According to ML-r2SCAN+rVV10, a (010)-oriented SbOIF₂ surface (#62) has a surface energy per unit area of 0.13 J/m^2.
According to ML-DFT-r2SCAN, a (100)-oriented Lu₄SiS₃ surface (#221) has a surface energy per unit area of 0.77 J/m^2.